Properties predicted by machine learning for possibly hypothetical materials (not calculations)

We ran ML-r2SCAN+rVV10 on Cs₃K₂Ho₅S₁₀ [No. 92] (at 300 K) and found that its isotopically pure lattice thermal conductivity is 1.74 W/mK.

When YVPt2Sn2 [Pmn21] is calculated with ML-DFT-r2SCAN, the hole mass is 1.46 m0.

When Cu (111)/1L-ZrS₃ is calculated with ML-r2SCAN+rVV10, the rigid work of separation is 1.50 J m-2.

When the orthorhombic YF₃ (101)/tetragonal KAlF₄ (001) interface is calculated with ML-r2SCAN+rVV10 with HSE06 band edges, the valence band offset Ev(YF₃) − Ev(KAlF₄) is -1.77 eV.

When the In₀.₆₂₅Al₀.₀₆₂₅Ga₀.₃₁₂₅As–AlAs₁₋ₓPₓ (x = 0.5) heterointerface, coherently strained to (001)-oriented In₀.₁₈₇₅Al₀.₂₅Ga₀.₅₆₂₅As₀.₄₃₇₅P₀.₅₆₂₅ is calculated with ML-HSE06 + spin-orbit coupling (remark: this method failed a lab check), the conduction band offset Ec(AlAs₀.₅P₀.₅) − Ec(In₀.₆₂₅Al₀.₀₆₂₅Ga₀.₃₁₂₅As) is 0.28 eV.

When AgZn on Si(001), with segregated C is calculated with ML-DFT-r2SCAN, the interface energy is 1.14 J m-2.

We ran ML-DFT-r2SCAN on Sr₈Sc₂In₂Pt₆S [No. 8] and found that its elastic shear modulus is 20.2 GPa.

We ran ML-r2SCANh on La₂TiO₅ [No. 12] and found that its electronic contribution to the dielectric constant is 4.03.

When Mn₂Ti₃S₈ [No. 12] is calculated with ML-r2SCAN and PBEsol+U, the static dielectric constant ε0 is 51.9.

When a N-on-Zr antisite (NZr) in Zr₃N₄ [No. 176] is calculated with ML-r2SCAN with HSE06 band edges (remark: further charges may be stable), the (+/0) CTL above the VBM is 0.90 eV.

We ran an ML model of the study of adsorption in HSE06+D4 (starting from r2SCAN+rVV10's structures) on the SnIn₃Se₂(110) surface [No. 139] and found that its HSE06-D4 Ead of O is 1.00 eV.

When Mn₂Pd₃S₆ [No. 229] is calculated with ML-DFT-HSE06, the estimated bandgap energy is 0.00 eV.

We ran ML-r2SCAN+rVV10 on monolayer BiOI on Ta(111) and found that its rigid work of separation is 0.97 J m-2.

When the pyrite-type ZnS₂(100) surface is calculated with ML-r2SCAN+rVV10, the VBM depth below vacuum is 5.37 eV.

We ran ML-DFT-PBEsol on MnPdP [P-62m] and found that its ΔEf is -0.36 eV per atom.

We ran ML-DFT-HSE06 on Hg₂B₂O₅ [No. 67] and found that its estimated bandgap energy is 2.90 eV.